# Machine-learning estimates (not first-principles results)

With an ML model of a dielectric-dependent hybrid+SOC, we obtain for a β-Al0.75Ga1.25O3/β-Al0.5In0.25Ga1.25O3 heterostructure (substrate: β-Al0.5Ga1.5O3(010)) (remark: this method failed a lab check) a valence-band offset (β-Al0.75Ga1.25O3 minus β-Al0.5In0.25Ga1.25O3) of -0.1 eV.

With an ML model of a dielectric-dependent hybrid+SOC, we obtain for SrTiO3/Ba0.5Sr0.5Hf0.25Ti0.75O3 on PrScO3(001) (remark: this method failed a lab check) a valence-band offset (SrTiO3 minus Ba0.5Sr0.5Hf0.25Ti0.75O3) of 0.3 eV.

With an ML model of a dielectric-dependent hybrid+SOC, we obtain for a Sr0.5Ca0.5Hf0.75Sn0.25O3/LaScO3 heterostructure (substrate: PbHfO3(001)) (remark: this method failed a lab check) a valence-band offset (Sr0.5Ca0.5Hf0.75Sn0.25O3 minus LaScO3) of -0.6 eV.

Calculations on K0.5Ag0.5NbO3/BaGeO3 on BaHf0.25Ti0.75O3(001) with an ML model of a dielectric-dependent hybrid+SOC (remark: this method failed a lab check) yield a valence-band offset (K0.5Ag0.5NbO3 minus BaGeO3) of 0.1 eV.

With an ML model of a dielectric-dependent hybrid+SOC, we obtain for a β-AlGaO3/β-Al0.5In0.5GaO3 heterostructure (substrate: β-Al1.25Ga0.75O3(010)) (remark: this method failed a lab check) a valence-band offset (β-AlGaO3 minus β-Al0.5In0.5GaO3) of -0.3 eV.

With an ML model of a dielectric-dependent hybrid+SOC, we obtain for a β-Al0.25In0.5Ga1.25O3/β-AlIn0.5Ga0.5O3 heterostructure (substrate: β-AlGaO3(−201)) (remark: this method failed a lab check) a valence-band offset (β-Al0.25In0.5Ga1.25O3 minus β-AlIn0.5Ga0.5O3) of 0.2 eV.

Calculations on a LaAlO3/KNbO3 heterostructure (substrate: KNbO3(001)) with an ML model of a dielectric-dependent hybrid+SOC (remark: this method failed a lab check) yield a valence-band offset (LaAlO3 minus KNbO3) of 0.0 eV.

With an ML model of a dielectric-dependent hybrid+SOC, we obtain for LaYO3/Ba0.5Sr0.5ZrO3 on BiInO3(001) (remark: this method failed a lab check) a valence-band offset (LaYO3 minus Ba0.5Sr0.5ZrO3) of 0.4 eV.

Calculations on a Ba0.5Pb0.5TiO3/Ba0.5Sr0.5Zr0.25Hf0.75O3 heterostructure (substrate: SrTiO3(001)) with an ML model of a dielectric-dependent hybrid+SOC (remark: this method failed a lab check) yield a valence-band offset (Ba0.5Pb0.5TiO3 minus Ba0.5Sr0.5Zr0.25Hf0.75O3) of 1.4 eV.

Calculations on a KNb0.75Sb0.25O3/KTaO3 heterostructure (substrate: La0.5Bi0.5Ga0.75In0.25O3(001)) with an ML model of a dielectric-dependent hybrid+SOC (remark: this method failed a lab check) yield a valence-band offset (KNb0.75Sb0.25O3 minus KTaO3) of 0.0 eV.

With an ML model of a dielectric-dependent hybrid+SOC, we obtain for a BaHf0.5Ti0.5O3/SrSnO3 heterostructure (substrate: K0.5Na0.5TaO3(001)) (remark: this method failed a lab check) a valence-band offset (BaHf0.5Ti0.5O3 minus SrSnO3) of 0.6 eV.

Calculations on a β-Al0.5In0.5GaO3/β-Al0.75In0.25GaO3 heterostructure (substrate: β-Al0.25In0.25Ga1.5O3(010)) with an ML model of a dielectric-dependent hybrid+SOC (remark: this method failed a lab check) yield a valence-band offset (β-Al0.5In0.5GaO3 minus β-Al0.75In0.25GaO3) of 0.2 eV.

With an ML model of a dielectric-dependent hybrid+SOC, we obtain for a PbHfO3/BaTiO3 heterostructure (substrate: NdGaO3(001)) (remark: this method failed a lab check) a valence-band offset (PbHfO3 minus BaTiO3) of 0.7 eV.

With an ML model of a dielectric-dependent hybrid+SOC, we obtain for β-Al0.25In0.25Ga1.5O3/β-In0.25Ga1.75O3 on β-Al0.25Ga1.75O3(010) (remark: this method failed a lab check) a valence-band offset (β-Al0.25In0.25Ga1.5O3 minus β-In0.25Ga1.75O3) of 0.0 eV.

With an ML model of a dielectric-dependent hybrid+SOC, we obtain for a NaSbO3/KTaO3 heterostructure (substrate: CaGeO3(001)) (remark: this method failed a lab check) a valence-band offset (NaSbO3 minus KTaO3) of -0.8 eV.

Calculations on a PbSnO3/SrZr0.25Sn0.75O3 heterostructure (substrate: Ba0.5Pb0.5TiO3(001)) with an ML model of a dielectric-dependent hybrid+SOC (remark: this method failed a lab check) yield a valence-band offset (PbSnO3 minus SrZr0.25Sn0.75O3) of 1.1 eV.

Calculations on β-Lu2O3/β-Al0.25Ga1.75O3 on β-Ga2O3(001) with an ML model of a dielectric-dependent hybrid+SOC (remark: this method failed a lab check) yield a valence-band offset (β-Lu2O3 minus β-Al0.25Ga1.75O3) of 0.6 eV.

With an ML model of a dielectric-dependent hybrid+SOC, we obtain for β-AlGaO3/β-Al1.5In0.5O3 on β-Ga2O3(010) (remark: this method failed a lab check) a valence-band offset (β-AlGaO3 minus β-Al1.5In0.5O3) of 0.2 eV.

Calculations on a β-Al0.5Ga1.5O3/β-Al1.25Ga0.75O3 heterostructure (substrate: β-In0.25Ga1.75O3(010)) with an ML model of a dielectric-dependent hybrid+SOC (remark: this method failed a lab check) yield a valence-band offset (β-Al0.5Ga1.5O3 minus β-Al1.25Ga0.75O3) of 0.2 eV.

With an ML model of a dielectric-dependent hybrid+SOC, we obtain for a SrSnO3/La0.5Bi0.5In0.5Y0.5O3 heterostructure (substrate: SrZrO3(001)) (remark: this method failed a lab check) a valence-band offset (SrSnO3 minus La0.5Bi0.5In0.5Y0.5O3) of -1.3 eV.

Calculations on La0.5Y0.5Al0.5In0.5O3/KNb0.5Sb0.5O3 on NdGaO3(001) with an ML model of a dielectric-dependent hybrid+SOC (remark: this method failed a lab check) yield a valence-band offset (La0.5Y0.5Al0.5In0.5O3 minus KNb0.5Sb0.5O3) of 0.3 eV.

With an ML model of a dielectric-dependent hybrid+SOC, we obtain for a SrZr0.75Hf0.25O3/SrZrO3 heterostructure (substrate: BiYO3(001)) (remark: this method failed a lab check) a valence-band offset (SrZr0.75Hf0.25O3 minus SrZrO3) of 0.0 eV.

With an ML model of a dielectric-dependent hybrid+SOC, we obtain for NaNbO3/Sr0.5Ca0.5Hf0.75Sn0.25O3 on PbSnO3(001) (remark: this method failed a lab check) a valence-band offset (NaNbO3 minus Sr0.5Ca0.5Hf0.75Sn0.25O3) of 0.8 eV.

With an ML model of a dielectric-dependent hybrid+SOC, we obtain for a β-Al1.25In0.25Ga0.5O3/β-Al0.5Ga1.5O3 heterostructure (substrate: β-Al0.75Ga1.25O3(010)) (remark: this method failed a lab check) a valence-band offset (β-Al1.25In0.25Ga0.5O3 minus β-Al0.5Ga1.5O3) of -0.2 eV.

With an ML model of a dielectric-dependent hybrid+SOC, we obtain for a Ba0.5Sr0.5ZrO3/Ca0.5Pb0.5Zr0.5Hf0.5O3 heterostructure (substrate: BiIn0.75Lu0.25O3(001)) (remark: this method failed a lab check) a valence-band offset (Ba0.5Sr0.5ZrO3 minus Ca0.5Pb0.5Zr0.5Hf0.5O3) of -1.4 eV.

With an ML model of a dielectric-dependent hybrid+SOC, we obtain for a BaTiO3/Ba0.5Ca0.5HfO3 heterostructure (substrate: KNbO3(001)) (remark: this method failed a lab check) a valence-band offset (BaTiO3 minus Ba0.5Ca0.5HfO3) of 0.7 eV.

With an ML model of a dielectric-dependent hybrid+SOC, we obtain for a KNbO3/LaInO3 heterostructure (substrate: SrTiO3(001)) (remark: this method failed a lab check) a valence-band offset (KNbO3 minus LaInO3) of -0.2 eV.

With an ML model of a dielectric-dependent hybrid+SOC, we obtain for β-Al1.5Ga0.5O3/β-Al0.75Ga1.25O3 on β-Al0.75In0.25GaO3(010) (remark: this method failed a lab check) a valence-band offset (β-Al1.5Ga0.5O3 minus β-Al0.75Ga1.25O3) of -0.2 eV.

Calculations on β-Al1.5Ga0.5O3/β-AlGaO3 on β-Al1.5In0.25Ga0.25O3(001) with an ML model of a dielectric-dependent hybrid+SOC (remark: this method failed a lab check) yield a valence-band offset (β-Al1.5Ga0.5O3 minus β-AlGaO3) of -0.2 eV.

With an ML model of a dielectric-dependent hybrid+SOC, we obtain for a Ba0.5Pb0.5Hf0.75Sn0.25O3/Sr0.5Ca0.5HfO3 heterostructure (substrate: Sr0.5Pb0.5Zr0.75Ti0.25O3(001)) (remark: this method failed a lab check) a valence-band offset (Ba0.5Pb0.5Hf0.75Sn0.25O3 minus Sr0.5Ca0.5HfO3) of 0.7 eV.

Calculations on a β-In0.5Ga1.5O3/β-AlIn0.5Ga0.5O3 heterostructure (substrate: β-Al0.25Ga1.75O3(001)) with an ML model of a dielectric-dependent hybrid+SOC (remark: this method failed a lab check) yield a valence-band offset (β-In0.5Ga1.5O3 minus β-AlIn0.5Ga0.5O3) of 0.1 eV.

Calculations on a LaScO3/NaSbO3 heterostructure (substrate: KTaO3(001)) with an ML model of a dielectric-dependent hybrid+SOC (remark: this method failed a lab check) yield a valence-band offset (LaScO3 minus NaSbO3) of 0.6 eV.